## monoclinic Ga₃AsO₆ (space group C2, #5)
ML-r²SCAN results
static dielectric constant κ: 14.5

## orthorhombic Mg₃Sc₂Ti₄B₆O₂₂ (space group Cmce, #64)
ML-r²SCAN results
static dielectric constant κ: 12.5

## monoclinic manganese pyrovanadate (space group C2/c, #15)
ML-r²SCAN+U and HSE06 results
static dielectric constant κ: 10.8

## rhombohedral HoZnPO (space group R-3m, #166)
ML-r²SCAN results
static dielectric constant κ: 17.6

## La2Te4O11 (space group C2/c)
ML-r²SCANh results
static dielectric constant κ: 20.3

## monoclinic Mg₃Ga₇Hg₂Se₁₅ (space group C2, #5)
ML-r²SCAN+rVV10 results
static dielectric constant κ: 10.9

## triclinic copper monofluorophosphate (space group P-1, #2)
ML-PBEsol+U results
static dielectric constant κ: 5.76

## tetragonal Ra₂TiSnO₆ (space group P4₂2₁2, #94)
ML-r²SCAN results
static dielectric constant κ: 34.2

## monoclinic MgNiGe₂O₆ (space group C2/c, #15)
ML-r²SCAN+U and HSE06 results
static dielectric constant κ: 7.9

## monoclinic Cs₄RbReO₆ (space group C2/m, #12)
ML-r²SCANh results
static dielectric constant κ: 14.3

## cubic neodymium dititanate (space group Fd-3m, #227)
ML-r²SCAN results
static dielectric constant κ: 179

## rhombohedral SiAsSe₃ (space group R-3, #148)
ML-r²SCAN and r²SCAN+rVV10 results
static dielectric constant κ: 13.3

## K2AgCuF6 (space group Fm-3m)
ML-r²SCAN and HSE06 results
static dielectric constant κ: 12.6

## monoclinic bismuth phosphate (space group P2₁/m, #11)
ML-r²SCAN results
static dielectric constant κ: 21.4

## tetragonal Sr₃Mn₂O₆ (space group I4/mmm, #139)
ML-HSE results
static dielectric constant κ: 15.6

## monoclinic C₁₂H₁₅ClO₃S (space group C2, #5)
ML-r²SCAN and r²SCAN+rVV10 results
static dielectric constant κ: 3.62

## monoclinic Ga₂Fe₂SnO₈ (space group C2/m, #12)
ML-r²SCAN results
static dielectric constant κ: 12.9

## hexagonal BaCa₂In₆O₁₂ (space group P-6, #174)
ML-r²SCAN results
static dielectric constant κ: 16.2

## monoclinic Hg₂CdSeS₂ (space group Cm, #8)
ML-r²SCAN and r²SCAN+rVV10 results
static dielectric constant κ: 17.5

## monoclinic zirconium dibromide (space group P2₁/m, #11)
ML-r²SCAN and r²SCAN+rVV10 results
static dielectric constant κ: 11.3

## trigonal LiAsTeO₆ (space group P321, #150)
ML-r²SCAN, with HSE06's ε∞ results
static dielectric constant κ: 10.3

## orthorhombic Fr₄KTlNi₂F₁₂ (space group P2₁2₁2₁, #19)
ML-r²SCAN+U and HSE06 results
static dielectric constant κ: 7.9

## monoclinic Al₃AsS₃ (space group Pc, #7)
ML-r²SCAN+rVV10 results
static dielectric constant κ: 7.9

## monoclinic Sm₃ReO₈ (space group P2₁/c, #14)
ML-r²SCAN results
static dielectric constant κ: 23.5

## monoclinic K₂RbC₃O₃ (space group Cc, #9)
ML-r²SCAN results
static dielectric constant κ: 6.40

## triclinic ordered YGa₁.₅In₀.₅N₃ (space group P1, #1)
ML-GGA-PBEsol results
static dielectric constant κ: 15.0

## triclinic C₂₀H₂₀O₆ (space group P-1, #2)
ML-r²SCANh results
static dielectric constant κ: 3.86

## orthorhombic Sn₂GeO₆ (space group Pnnm, #58)
ML-r²SCAN results
static dielectric constant κ: 12.2

## orthorhombic yttrium orthosilicate (space group Cmc2₁, #36)
ML-r²SCANh results
static dielectric constant κ: 11.3

## monoclinic BaLa₂FeS₅ (space group P2₁/c, #14)
ML-r²SCAN and r²SCAN+rVV10 results
static dielectric constant κ: 19.3

## orthorhombic Mg₂Sn₅O₁₂ (space group I222, #23)
ML-r²SCAN results
static dielectric constant κ: 10.1

## ScLuO3 (space group Pnma)
ML-r²SCANh results
static dielectric constant κ: 28.1